Machine-learning estimates, not calculations

{"compound": "SiC", "space_group": "P63mc", "system": "Zn migration by the vacancy mechanism, 4H, on C's site, paired with a vacancy of C, charge -1", "method": "ML-predicted r2SCAN", "migration barrier [eV]": 4.12}